Estimates, from a fitted model

# ML-estimated shear modulus [GPa]
Rh3C 94
Ag2HgSnS4 14.6
TiMnNb 58
Be2IrO4 90
Ti3CoAg 57
O0.03Ti0.97C0.97 195
Zr0.96V0.04O1.97 88
CdGa2 18.0